{"compound": "β-Al1.25In0.5Ga0.25O3/β-Al0.5Ga1.5O3 on β-Al0.25Ga1.75O3(010)", "method": "an ML model of a dielectric-dependent hybrid with spin–orbit coupling", "remark": "this method failed a lab check", "electron barrier from the first layer into the second [eV]": 0.12}
{"compound": "Mg8ZnN6", "space_group": "P63/mcm", "system": "C on N's site", "method": "an ML model of the study of a defect (r2SCAN, against HSE06's band edges)", "remark": "further charges may be stable", "defect's formation energy in mid-gap, under the growth that favours it [eV]": 3.75}
{"compound": "amorphous B0.7Y0.3O1.5 on monolayer MoS2", "method": "ML-r2SCAN with hybrid band edges", "remark": "a learned potential made the glass; this method failed a lab check", "electron barrier [eV]": 3.21}
{"compound": "(IO)₂TeO₄ bilayer", "method": "ML-r2SCAN+rVV10", "remark": "this method failed a lab check", "work of separation [J/m²]": 0.481}
{"compound": "P21/m Nb2Se3(10-1) on Cmc21 Mg2PN3(100)", "method": "ML-r2SCAN+rVV10 with HSE06 band edges", "remark": "this method failed a lab check", "electron barrier [eV]": 4.43}
{"compound": "SrCaTaN₃", "space_group": "Cmcm, #63", "method": "ML-hybrid DFT (HSE06)", "predicted band gap [eV]": 2.39}
{"compound": "UPaCo3O10", "space_group": "P-3m1", "method": "ML-r2SCAN+U", "formation energy [eV/atom]": -2.29}
{"compound": "NiTeS₄", "space_group": "P2/c, #13", "method": "ML-r2SCAN+U", "remark": "without LO-TO splitting", "highest zone-center phonon frequency [cm-1]": 428}
{"compound": "BaPd(010) on BP(100)", "method": "ML-r2SCAN+rVV10 with HSE06 band edges", "remark": "this method failed a lab check", "electron barrier [eV]": 1.22}
{"compound": "Mg18Sn6IrRh2", "space_group": "P-6m2", "method": "ML-DFT (r2SCAN)", "plasma frequency [eV]": 3.24}
{"compound": "Ni", "system": "dilute Zr impurity", "method": "ML-DFT (r2SCAN)", "heat of solution from its element [eV]": -0.62}
{"compound": "RhGa on O-terminated diamond(111)", "method": "ML-r2SCAN with HSE06 band edges", "remark": "this method failed a lab check", "electron barrier [eV]": 4.14}